Estimated by a model fitted to DFT

polar orthorhombic HfO2, interstitial Co next to interstitial O / ML-predicted HSE06 / energy released by the reaction Co_i(+1) + O_i(0) → Co_i–O_i(+1) 1.23 eV
ZB InP, K at an interstitial site with Be occupying one In site as its nearest neighbour / ML-HSE06 / pair binding energy for a Fermi level at the conduction band's bottom 0.45 eV
zinc-blende CdTe [F-43m], nearest-neighbor pair of phosphorus on the tellurium site and manganese at a cadmium site / surrogate HSE06 / complex binding energy, Mn_Cd(0) + P_Te(-1) → Mn_Cd–P_Te(-1) 0.17 eV
zinc-blende GaAs [F-43m], Ni_i defect next to In on the Ga sublattice / surrogate HSE06 / binding energy (positive if they attract) (Fermi level at the valence band's top) 0 eV
wurtzite GaN, extra C atom between lattice sites adjacent to a single Nb atom replacing Ga / ML-HSE06 / reaction energy gain for Nb_Ga(+2) + C_i(+1) → Nb_Ga–C_i(+3) -0.76 eV
w-AlN, Be occupying one Al site next to a single Ni interstitial / ML-predicted HSE06 / fixed-charge binding energy for Be_Al(-1) + Ni_i(+2) → Be_Al–Ni_i(+1) 2.18 eV
c-Si, Ag on Si's site next to interstitial Cl / estimated HSE06 / binding energy (positive if they attract) (Ag_Si(0) + Cl_i(+1) → Ag_Si–Cl_i(+1)) 0.87 eV
zinc-blende GaSb, complex of Al replacing a Ga atom and Cl at a Sb site / ML-estimated HSE06 / complex binding energy, Al_Ga(0) + Cl_Sb(+1) → Al_Ga–Cl_Sb(+1) 0.31 eV
monoclinic ZrO2, Al_Zr-Co_i pair / estimated HSE06 / binding energy of the complex formed via Al_Zr(-1) + Co_i(+2) → Al_Zr–Co_i(+1) 1.25 eV
litharge-type SnO, single H interstitial adjacent to an interstitial Cr atom / ML-HSE06 / defect-pair binding energy for Cr_i(0) + H_i(+1) → Cr_i–H_i(+1) 0.54 eV
beta-Ga2O3, C on Ga's site next to Hf on Ga's site / ML-HSE06 / binding energy (positive if they attract) (C_Ga(+2) + Hf_Ga(+1) → C_Ga–Hf_Ga(+3)) -0.32 eV
zinc-blende SiGe, first-neighbour pair formed by Sc occupying one Si site and one Sb atom in place of a host Si atom, an ordered alloy / ML-predicted HSE06 / defect-pair binding energy for Sb_Si(+1) + Sc_Si(-1) → Sb_Si–Sc_Si(0) 0.22 eV